* film of ZrVSi on germanium(111): ML-r2SCAN interfacial energy 0.38 J/m^2
* film of indium on c-BN(110): ML-r2SCAN interfacial energy 3.32 J/m^2
* film of ScAg4 on cadmium selenide (0001): ML-r2SCAN interfacial energy -0.38 J/m^2
* film of Yb3Ge5 on cadmium selenide (10-10): ML-r2SCAN interfacial energy -0.47 J/m^2
* film of Pd3Sn on β-Ga2O3(010): ML-r2SCAN interfacial energy 1.88 J/m^2
* film of palladium silicide on aluminum arsenide (001): ML-r2SCAN interfacial energy 0.99 J/m^2
* PtTe on Si(111): ML-r2SCAN interfacial energy -0.20 J/m^2
* MoIr on CdS(000-1): ML-r2SCAN interfacial energy 1.17 J/m^2
* film of Pd3P on aluminum nitride (0001): ML-r2SCAN interfacial energy 1.89 J/m^2
* film of Au3In on germanium(111): ML-r2SCAN interfacial energy 0.35 J/m^2
* film of Lu5Si3 on diamond(110): ML-r2SCAN interfacial energy 3.73 J/m^2
* film of Hf5Si3 on CdZnTe2(001): ML-r2SCAN interfacial energy 0.52 J/m^2